Surrogate-model predictions

4H-SiC, nearest-neighbor pair of a carbon atom at an interstitial site and scandium on the carbon site
functional: ML-HSE06
remark: shallow levels aren't counted
ε(+3/+2) − E_V: 0.65 eV